## Co2 In1 Sc1 [Fm-3m, #225]
ML-r²SCAN results
plasma frequency: 2.82 eV

## Ba2 Ge2 La2 O1 [R3, #146]
ML-r²SCAN results
plasma frequency: 0.30 eV

## Ca2 Ni3 [P-3m1, #164]
ML-r2SCAN+rVV10 results
plasma frequency: 3.43 eV

## Gd3 Ru1 [Pnma, #62]
ML-r²SCAN results
plasma frequency: 1.85 eV